Surrogate-model predictions

surrogate r2SCAN+rVV10 predicts that cubic Ba3SnO(100) covered by FeB-type ZrGe(110) has a work of separation of 1.64 J/m².